MgS0.375Se0.625/Al0.1875Ga0.8125As0.3125Sb0.6875 on InP(001) by ML-HSE06 + SOC (remark: this method failed a lab check) => valence-band offset (MgS0.375Se0.625 minus Al0.1875Ga0.8125As0.3125Sb0.6875) -2.42 eV
Ag(111) on Ga2O3(0001) (corundum structure) by ML-r2SCAN+rVV10 with HSE06 band edges => E_c − E_F at the interface 1.97 eV
glassy Si0.34Al0.34Ta0.32O1.99 by an ML model of a learned potential => volumetric mass density 4.06 g/cc
K5AuP2 in P63/mmc, (0001) surface, from the bulk band edges by ML-DFT-HSE06 => VBM depth below vacuum 2.02 eV
CuNiCoGe in F-43m by ML-DFT-HSE06 => estimated energy gap 0.00 eV
Sn8Cu2V7Mn14Ti in F-43m by ML-DFT-PBEsol => electrical resistivity at 300 K 101 micro-ohm cm
Cr4B11 in P-1, B–Cr antisite pair, charge: 0 by ML-DFT-r2SCAN => close anti-site pair energy 4.70 eV
scandium oxyhydroxide (ScO(OH)) in I4/m, calculated at 300 K by ML-r2SCAN+U => lattice thermal conductivity without isotope scattering 11.0 W/(m K)
Sc3As2S in P-3m1, neutral arsenic vacancy, As-rich by ML-DFT-r2SCAN => ΔE_f 3.84 eV
FeLi8O6 in P-1 by ML-r2SCAN+U and HSE06 => optical permittivity ε_opt 3.44
RuHf7BaO16 in P1 by ML-DFT-r2SCAN => average electron effective mass 9.4 m₀
W2La2O9 in P-1, carbon substitutional on oxygen by ML-r2SCAN with HSE06 band edges (remark: further charges may be stable) => charge-state transition level (+/0) referenced to the VBM 3.25 eV
Pd2RhY3 in P4/mmm by ML-DFT-r2SCAN => ΔH_f -0.88 eV/atom
AgLaGe2S6 in C2/c by ML-DFT-r2SCAN => bulk elastic modulus 43.4 GPa
Al16Si4Ge4Se7S in P-1 by ML-DFT-r2SCAN => estimated energy gap 1.19 eV
Ru2CoS4(10-11) slab in R3m by ML-DFT-PBEsol => specific surface energy 1.05 J m-2
TiHf3O8 in P-1 by ML-DFT-r2SCAN => average linear thermal expansion coefficient at 300 K 7.4 ppm/°C
MnK3H5 in I4/mcm by ML-DFT-r2SCAN => average electron effective mass 3.7 m₀
film of DyH2(111) on cubic ZrO2(111) by ML-r2SCAN+rVV10 (remark: this method failed a lab check) => work of separation 1.46 J m-2
Ta5Se4 in I4/m by ML-DFT-r2SCAN => electrical resistivity at 300 K 73 micro-ohm cm
YVO4(110)–Pb(001) interface by ML-r2SCAN+rVV10 (remark: this method failed a lab check) => work of separation 0.34 J m-2
Tl3YP4O16 in Cmcm, oxygen vacancy by ML-DD-RSH-CAM (remark: further charges may be stable) => charge-state transition level (+/0) referenced to the VBM 3.17 eV
film of Ir(111) on CuInS2(110) by ML-r2SCAN+rVV10 (remark: this method failed a lab check) => work of separation 2.05 J m-2
PtPbBr6 in C2/c, gallium substitutional on lead by an ML model of the study of a defect (r2SCAN+rVV10, against HSE06's band edges, with one trapped carrier's self-interaction removed) (remark: further charges may be stable) => ΔH_f of the defect at E_F = E_VBM + E_g/2 in its most favorable growth limit 1.33 eV